According to ML-HSE06 + SOC, the GaAs/GaP₀.₅₆₂₅As₀.₄₃₇₅ heterojunction, pseudomorphic on GaAs(110) (remark: this method failed a lab check) has an electron barrier from the first layer into the second of 0.2 eV. At the ML-HSE06 + SOC level, the Ge₀.₀₃₁₂₅Si₀.₉₆₈₇₅/Ge₀.₅₃₁₂₅Si₀.₄₆₈₇₅ heterojunction, pseudomorphic on Si₀.₂₁₈₇₅Ge₀.₇₈₁₂₅(001) (remark: this method failed a lab check) shows an electron barrier from the first layer into the second of 0.4 eV. According to ML-HSE06 + SOC, the AlSb₀.₁₈₇₅As₀.₈₁₂₅/AlSb₀.₃₇₅As₀.₆₂₅ heterojunction, pseudomorphic on InP(001) (remark: this method failed a lab check) has an electron barrier from the first layer into the second of 0.2 eV. According to ML-HSE06 + SOC, the GaSb/Hg₀.₀₆₂₅Zn₀.₁₂₅Cd₀.₈₁₂₅Se heterojunction, pseudomorphic on GaSb(001) (remark: this method failed a lab check) has an electron barrier from the first layer into the second of -0.6 eV. According to ML-HSE06 + SOC, the InP/GaAs₀.₆₂₅P₀.₀₆₂₅Sb₀.₃₁₂₅ heterojunction, pseudomorphic on InP(110) (remark: this method failed a lab check) has an electron barrier from the first layer into the second of -0.1 eV. According to ML-HSE06 + SOC, the GaSb/Al₀.₆₂₅Ga₀.₃₇₅As₀.₅₆₂₅Sb₀.₄₃₇₅ heterojunction, pseudomorphic on GaSb(110) (remark: this method failed a lab check) has an electron barrier from the first layer into the second of -0.1 eV. According to ML-HSE06 + SOC, the GaAs/Ge₀.₅₃₁₂₅Si₀.₄₆₈₇₅ heterojunction, pseudomorphic on In₀.₁₂₅Ga₀.₈₇₅As(110) (remark: this method failed a lab check) has an electron barrier from the first layer into the second of -0.1 eV. According to ML-HSE06 + SOC, GaAs0.625Sb0.375/Si on InP(001) (remark: this method failed a lab check) has an electron barrier from the first layer into the second of -0.5 eV. At the ML-HSE06 + SOC level, the GaAs/In₀.₉₃₇₅Ga₀.₀₆₂₅As₀.₆₂₅P₀.₃₇₅ heterojunction, pseudomorphic on InP(001) (remark: this method failed a lab check) shows an electron barrier from the first layer into the second of -0.2 eV. According to ML-HSE06 + SOC, the AlSb₀.₈₁₂₅As₀.₁₈₇₅/Al₀.₈₁₂₅In₀.₁₈₇₅Sb heterojunction, pseudomorphic on GaSb(001) (remark: this method failed a lab check) has an electron barrier from the first layer into the second of 0.1 eV. At the ML-HSE06 + SOC level, the Ga₀.₇₅In₀.₂₅As/Ga₀.₉₃₇₅In₀.₀₆₂₅As heterojunction, pseudomorphic on GaAs(001) (remark: this method failed a lab check) shows an electron barrier from the first layer into the second of 0.2 eV. According to ML-HSE06 + SOC, the Ga₀.₈₇₅Al₀.₁₂₅N/Zn₀.₈₇₅Mg₀.₁₂₅O heterojunction, pseudomorphic on AlN(0001) (remark: this method failed a lab check) has an electron barrier from the first layer into the second of -0.4 eV. At the ML-HSE06 + SOC level, Si0.96875Sn0.03125/In0.5Al0.5As0.6875P0.3125 on GaAs0.625P0.375(110) (remark: this method failed a lab check) shows an electron barrier from the first layer into the second of 0.2 eV. According to ML-HSE06 + SOC, the GaAs/GaP₀.₅₆₂₅As₀.₄₃₇₅ heterojunction, pseudomorphic on InP(001) (remark: this method failed a lab check) has an electron barrier from the first layer into the second of 0.2 eV. At the ML-HSE06 + SOC level, the GaAs/ZnTe₀.₃₁₂₅Se₀.₆₈₇₅ heterojunction, pseudomorphic on InP(001) (remark: this method failed a lab check) shows an electron barrier from the first layer into the second of 0.5 eV. At the ML-HSE06 + SOC level, the In₀.₅₆₂₅Ga₀.₄₃₇₅As₀.₁₂₅P₀.₈₇₅/Ge heterojunction, pseudomorphic on GaAs(001) (remark: this method failed a lab check) shows an electron barrier from the first layer into the second of -0.1 eV. According to ML-HSE06 + SOC, the In₀.₅₆₂₅Al₀.₃₁₂₅Ga₀.₁₂₅As/Cd₀.₆₈₇₅Mg₀.₃₁₂₅S₀.₇₅Te₀.₂₅ heterojunction, pseudomorphic on GaSb(110) (remark: this method failed a lab check) has an electron barrier from the first layer into the second of 0.3 eV. According to ML-HSE06 + SOC, the InP₀.₁₈₇₅As₀.₈₁₂₅/GaSb heterojunction, pseudomorphic on Al₀.₈₇₅Ga₀.₁₂₅Sb(110) (remark: this method failed a lab check) has an electron barrier from the first layer into the second of 0.8 eV. At the ML-HSE06 + SOC level, the InP/Al₀.₈₁₂₅In₀.₁₈₇₅Sb heterojunction, pseudomorphic on InAs(001) (remark: this method failed a lab check) shows an electron barrier from the first layer into the second of 0.9 eV. At the ML-HSE06 + SOC level, the Al₀.₀₆₂₅In₀.₉₃₇₅As/Ga₀.₆₂₅Al₀.₃₇₅Sb heterojunction, pseudomorphic on InP(110) (remark: this method failed a lab check) shows an electron barrier from the first layer into the second of 0.8 eV. At the ML-HSE06 + SOC level, the In₀.₂₅Ga₀.₇₅As₀.₁₈₇₅Sb₀.₈₁₂₅/Al₀.₄₃₇₅Ga₀.₅₆₂₅As₀.₃₁₂₅Sb₀.₆₈₇₅ heterojunction, pseudomorphic on In₀.₆₈₇₅Ga₀.₃₁₂₅As(001) (remark: this method failed a lab check) shows an electron barrier from the first layer into the second of 0.4 eV. According to ML-HSE06 + SOC, the Ga₀.₇₅In₀.₂₅As/AlP heterojunction, pseudomorphic on In₀.₂₅Ga₀.₇₅P(110) (remark: this method failed a lab check) has an electron barrier from the first layer into the second of -0.1 eV. According to ML-HSE06 + SOC, the Ga₀.₅In₀.₅As/Al₀.₃₁₂₅In₀.₆₈₇₅As heterojunction, pseudomorphic on GaP₀.₂₅Sb₀.₇₅(001) (remark: this method failed a lab check) has an electron barrier from the first layer into the second of 0.3 eV. According to ML-HSE06 + SOC, the GaSb₀.₅As₀.₅/Mg₀.₈₇₅Cd₀.₁₂₅Se heterojunction, pseudomorphic on InP(001) (remark: this method failed a lab check) has an electron barrier from the first layer into the second of 0.3 eV.